At the ML-r2SCAN meta-GGA level, Li3BeAlSi2O8(102) surface (P2_12_12, orthorhombic) shows a valence band maximum below the vacuum level of 5.98 eV.

At the ML-r2SCAN meta-GGA level, CaCdBe(SeO4)F4(100) surface (I-4m2, tetragonal) shows a valence band maximum below the vacuum level of 8.47 eV.

At the ML-r2SCAN meta-GGA level, Ba3N2(110) surface (Ia-3, cubic) shows a valence band maximum below the vacuum level of 1.85 eV.

According to ML-r2SCAN meta-GGA, the (102) surface of MgHgSe2 (I-42d) has a valence band maximum below the vacuum level of 6.07 eV.

According to ML-r2SCAN+rVV10, the (101) surface of SrCaSn (Pnma) has a valence band maximum below the vacuum level of 2.96 eV.

According to ML-r2SCAN meta-GGA, the (112) surface of Sr3MoO6 (P21/c) has a valence band maximum below the vacuum level of 5.19 eV.

At the ML-r2SCAN+rVV10 level, the (10-1) surface of Na2MgTa2SnS9 (P21) shows a valence band maximum below the vacuum level of 5.90 eV.

According to ML-r2SCAN meta-GGA, ZnSi6Hg3O13(10-1) surface (P2_1/m, monoclinic) has a valence band maximum below the vacuum level of 5.91 eV.